Surrogate-model predictions

zinc-blende GaAs, As on the Ga sublattice adjacent to P on the Ga sublattice; ML-HSE06 (remark: shallow levels aren't counted); E(+1/0) − E_VBM: 0.85 eV
monoclinic HfO2, interstitially diffusing I in the -1 charge state; ML-predicted r2SCAN; kinetic barrier to long-range diffusion: 1.69 eV
rutile (TiO2), aluminum in place of one titanium atom next to a Hf_Ti substitution; ML-HSE06 (remark: shallow levels aren't counted); thermodynamic charge transition level (0/-1) from the valence band: 0.36 eV
SiGe, ordered as zinc blende (the real alloy is random), 1NN complex of a single Mg atom replacing Si with K on the Si sublattice; ML-HSE06; binding energy, neutral complex from neutral partners: 0.93 eV
hexagonal BN, As on N's site next to Ga on N's site; ML-HSE06; complex binding energy for total charge 0: 0.82 eV
alpha-Al2O3 (space group R-3c), single Li atom replacing Al paired with Ta at a site normally held by Al at nearest-neighbour distance; surrogate HSE06 (remark: shallow levels aren't counted); transition level above valence band (-1/-2): 6.88 eV
α-quartz SiO2, Re substituting for Si directly beside C on the O sublattice; estimated HSE06 (remark: shallow levels aren't counted); location of ε(+2/+1) above the valence band edge: 1.18 eV
c-In2O3, S_O substitution paired with S at an O site; surrogate HSE06; binding energy (positive if they attract) (S_O(+2) + S_O(+2) → S_O–S_O(+4)): -0.2 eV
HfZrO4 (space group Pc), Al on Hf's site next to interstitial Co, an ordered alloy; estimated HSE06; reaction energy gain for Al_Hf(-1) + Co_i(-1) → Al_Hf–Co_i(-2): 0.36 eV
cubic Sc2O3 (space group Ia-3), B on Sc's site next to interstitial Na; ML-predicted HSE06 (remark: shallow levels aren't counted); ε(+2/+1) above the valence band maximum: 0.55 eV
2H-MoS2, As_S-V_S pair; ML-estimated HSE06 (remark: shallow levels aren't counted); 0/-1 thermodynamic level below the CBM: 0.97 eV
monoclinic ZrO2, Zn on Zr's site next to interstitial Fe; ML-HSE06; E_B (neutral): 5.4 eV
4H-SiC, As on Si's site next to interstitial Fe; ML-predicted HSE06; charge-conserving binding energy for As_Si(+1) + Fe_i(+1) → As_Si–Fe_i(+2): -0.56 eV
beta-Si3N4 (space group P63/m), complex of an aluminum atom occupying a silicon site and lithium in place of one silicon atom; surrogate HSE06; fixed-charge binding energy (q = -2): -0.28 eV
AlAs, Cd_Al with a neighbouring V_Al, q = -4, zinc-blende; ML-estimated HSE06; migration barrier: 1.91 eV
hexagonal La2O3 (space group P-3m1), single Ni interstitial and one Y atom in place of a host La atom side by side; ML-predicted HSE06; association energy for Y_La(0) + Ni_i(-2) → Y_La–Ni_i(-2): 0.34 eV
tungstenite (tungsten disulfide) (space group P6₃/mmc), complex of S-site F and the vanadium interstitial; estimated HSE06 hybrid DFT; binding energy (positive = bound) for (F_S-vanadiumᵢ)⁺ from F_S⁰ + vanadiumᵢ⁺: 0.95 eV
beta-Ga2O3 (space group C2/m), P on O's site next to W on Ga's site; estimated HSE06 (remark: shallow levels aren't counted); transition level for 0/-1 relative to the VBM: 3.98 eV
cuprite Cu2O, C_O-Na_Cu pair; ML-predicted HSE06; neutral binding energy: -0.16 eV
diamond, interstitial Be atoms, q = +2; estimated r2SCAN; migration barrier: 1.3 eV
ZrSiO4 (space group I41/amd), interstitial Sc diffusion, zircon-type, charge +3; ML-predicted HSE06; migration energy: 0.82 eV
YOF, diffusing As interstitials, q = +3, rhombohedral; ML-predicted r2SCAN; migration barrier: 1.73 eV
zinc-blende BAs, Ta on the B site paired with a B vacancy in the 0 charge state; surrogate r2SCAN; migration barrier: 3.75 eV
diamond-cubic Si, vanadium diffusing interstitially, q=-1; estimated r²SCAN; migration barrier: 1.38 eV